Ca3Ge2O7 in P21/c was studied in ML-r²SCAN shifted to the HSE06 gap, where its photon energy at which the direct absorption coefficient reaches 10 μm⁻¹ equals 6.30 eV. Within ML-DFT (r2SCAN), Sr4HSe in P4/mmm is found to have a predicted E_g (with SOC) of 0.01 eV. Within ML-r²SCAN shifted to the HSE06 gap, K4Gd4Ga4P4O23 in I-4m2 is found to have a double refraction for 589 nm light of 0.0085. Within ML-DFT (r2SCAN), Li2SnSe2S in Cmc21 is found to have an elastic stiffness constant C66 of 12.3 GPa. Within ML-DFT (r2SCAN), Ca4Al6O12S in I-43m is found to have a cohesive energy E_c of 6.20 eV/atom. Within ML-r²SCAN+U, NaAgNi(PO4)F in P21/c (T/K = 300) is found to have a median mean free path of heat-carrying phonons of 4.7 nm. Within ML-DFT (r2SCAN), NdCo12B6 in R-3m is found to have a Poisson's ratio (μ) of 0.261. Within ML-r²SCAN shifted to the HSE06 gap, Ag5BiS4 in Immm is found to have a refractive index n_c at 589 nm of 3.72.